a Cs2Cu2HfSe4(100) slab (space group C222, orthorhombic) was studied in ML-r2SCAN+rVV10, where its surface energy γ equals 0.46 J m⁻².
a Zr5Pt16Rh3(100) slab (space group P-43m, cubic) was studied in ML-r2SCAN, where its surface energy γ equals 2.15 J m⁻².